Surrogate-model predictions

- Fd-3m LuIr2(110) on F-43m InSb(110): ML-r2SCAN+rVV10 (remark: this method failed a lab check: work of separation) W_sep 2.6 J m-2